Machine-learning estimates, not calculations

rutile titanium dioxide, interstitial vanadium diffusion, charge state +3 by estimated HSE06 -> migration barrier 1.16 eV
cuprite copper(I) oxide, Al_i diffusion, charge state +3 by ML-HSE06 -> migration barrier 0.73 eV
SiGe [F-43m], Zr migration by the interstitial mechanism, ordered zinc-blende, charge +2 by ML-predicted r²SCAN -> migration barrier 1.98 eV
LaAlO3 [R-3c], Cr migration by the interstitial mechanism, rhombohedral, charge +3 by estimated r²SCAN -> migration barrier 2.08 eV